Compound & Method & Remark & Φ$_{Bn}$ [eV] \\
\hline
interface between MgAu and 3C-SiC(001) & ML-r2SCAN with HSE06 band edges & this method failed a lab check & 0.48 \\